Task: estimate the ML-r2SCAN with HSE06's shift result for a-Sn₀.₇₆In₀.₁₇W₀.₀₇O₁.₉₈₅ (remark: a learned potential made the glass; this method failed a lab check).
Answer: estimated Tauc gap 2.63 eV

Q: What does ML-r2SCAN+rVV10 give for amorphous Zr43Ge29Ni20La8 oxide (remark: a learned potential made the glass)?
A: The formation energy is -2.83 eV/atom.